Properties predicted by machine learning for materials that may not exist (not simulated directly)

Q: What does ML-hybrid DFT (HSE06) give for the actinium platinum arsenide AcPtAs (P2_13, No. 198)?
A: The predicted bandgap energy is 0.00 eV.

Q: What does ML-hybrid DFT (HSE06) give for C30H22N2S6 (P-1, No. 2)?
A: The predicted bandgap energy is 2.44 eV.

Task: estimate the ML-r²SCAN+rVV10 with HSE06 band edges result for the BaCu2O2(001)/monoclinic Ga2O3(100) heterojunction.
Answer: valence band lineup (BaCu2O2 measured from Ga2O3) 2.44 eV

Task: estimate the ML-DFT (r2SCAN) result for largely disordered TlZn on amorphous SiO2 (remark: a learned potential made the glass).
Answer: work of adhesion W_ad for rigid separation 0.12 J/m2

Task: estimate the ML-r²SCAN with HSE06 band edges result for Hf3Ge2 on diamond(110) (remark: this method failed a lab check).
Answer: n-SBH 4.31 eV

Q: What does ML-DFT (r2SCAN) give for Cr2Ru (P-3m1)?
A: The predicted bandgap energy is 0.00 eV.

Q: What does ML-DFT (r2SCAN) give for amorphous Si0.87Ba0.13O0.494N0.917 (remark: a learned potential made the glass)?
A: The static relative permittivity is 8.6.

Q: What does ML-r²SCAN+rVV10 with HSE06 band edges give for the InTe(100)/Mg2GeO4(110) interface (remark: this method failed a lab check)?
A: The n-SBH is 1.61 eV.

Task: estimate the ML-hybrid DFT (HSE06) result for amorphous (Al2O3)0.6(Y2O3)0.218(SiO2)0.182 (remark: a learned potential made the glass).
Answer: predicted band gap E_g including band-tail states 5.36 eV

Task: estimate the ML-r²SCAN+rVV10 result for EuSb2F12 (C2, No. 5).
Answer: predicted bandgap energy 0.04 eV

Task: estimate the ML-DFT (r2SCAN) result for amorphous Nb0.78Al0.11La0.11O0.661N1.079 (remark: a learned potential made the glass).
Answer: static relative permittivity 29.7

Q: What does ML-r²SCAN+rVV10 give for Au(100)/Tc(10-10), coincidence cell 3 (remark: this method failed a lab check)?
A: The work of interfacial separation is 3.55 J/m2.

Q: What does ML-HSE06+SOC give for the Ga0.5Al0.5P/In0.3125Al0.6875As0.125P0.875 heterojunction, strained to GaAs (001) (remark: this method failed a lab check)?
A: The conduction band lineup (In0.3125Al0.6875As0.125P0.875 measured from Al0.5Ga0.5P) is 0.11 eV.

Q: What does ML-DFT (r2SCAN) give for the (0 1 0) facet of CaTiO3 (calcium titanium oxide) (P-1, No. 2)?
A: The hydrogen adsorption energy calculated with the r²SCAN functional is 0.92 eV.

Task: estimate the ML-DFT (r2SCAN) result for Sc2NiO4 (P42/ncm).
Answer: ΔE_f -3.01 eV per atom

Q: What does ML-DFT (r2SCAN) give for CuAsSe (Pnma, No. 62)?
A: The electrical resistivity at 300 K is 63 micro-ohm cm.

Task: estimate the ML-DFT (r2SCAN) result for the potassium zinc tin selenide K2ZnSnSe4 (I-42m, No. 121).
Answer: valence-band hole effective mass 1.08 m_0

Q: What does ML-DFT (r2SCAN) give for the AuZn/Ge(001) interface?
A: The interfacial energy per unit area (γ_int) is 0.74 J/m2.

Task: estimate the ML-DFT (r2SCAN) result for the (102) surface of TmFeAl (Amm2).
Answer: specific surface energy 1.61 J/m2

Q: What does ML-r²SCAN+rVV10 with HSE06 band edges give for a substitutional Al impurity at the S site in barium zinc sulfide BaZn4S5 (P2_13, No. 198) (remark: further charges may be stable)?
A: The (0/-1) CTL above the VBM is 2.10 eV.

Task: estimate the ML-DFT (r2SCAN) result for a neutral vacancy on the O sublattice in strontium cobalt aluminum oxide Sr2CoAlO6 (Fm-3m, No. 225) (O-rich).
Answer: E_f 0.21 eV

Q: What does ML-r²SCAN+rVV10 give for TiTe2(0001)/hexagonal CuAlO2(11-20) (remark: this method failed a lab check)?
A: The work of interfacial separation is 0.47 J/m2.

Q: What does ML-r²SCAN+rVV10 give for the cesium platinum telluride CsPt2Te3 (R-3m, No. 166)?
A: The valence-band hole effective mass is 0.92 m_0.

Q: What does ML-HSE06+SOC give for the Ga0.4375In0.5625As/InSb heterojunction, strained to InP (001) (remark: this method failed a lab check)?
A: The conduction band lineup (InSb measured from In0.5625Ga0.4375As) is 0.42 eV.

Q: What does ML-DFT (r2SCAN) give for MgCo3Ga3 intermetallic (R-3, No. 148)?
A: The plasma frequency ω_p is 2.08 eV.

Q: What does ML-r²SCAN+rVV10 with HSE06 band edges give for the interface between TiN(001) and Pb-terminated PbTiO3(100) (tetragonal perovskite type)?
A: The n-SBH is 0.48 eV.

Task: estimate the ML-DFT (r2SCAN) result for the (0 0 1) facet of Sc8Fe2Au intermetallic (C2/m, No. 12).
Answer: vacuum work function 3.10 eV

Q: What does ML-PBE0 give for a substitutional Mg impurity at the Y site in Y2S3 (yttrium(III) sulfide) (P-3m1, No. 164) (remark: further charges may be stable)?
A: The (0/-1) CTL above the VBM is 0.38 eV.

Q: What does ML-DFT (r2SCAN) give for the (11-20) surface of Sc3MgO (P3m1)?
A: The vacuum work function is 3.29 eV.

Task: estimate the ML-r²SCAN+rVV10 result for Nb2RuS6 (Cm) (temperature: 300).
Answer: directionally averaged lattice thermal conductivity κ_l at 300 K for a monoisotopic composition (Peierls–Boltzmann equation, r2SCAN) 33 W/m-K

Task: estimate the ML-r²SCAN+rVV10 result for the zinc bismuth selenide ZnBi4Se8 (R-3m, No. 166).
Answer: bulk elastic modulus 36.2 GPa

Q: What does ML-DFT (r2SCAN) give for the (111) surface of YZnAu2 (C2221)?
A: The vacuum work function is 3.82 eV.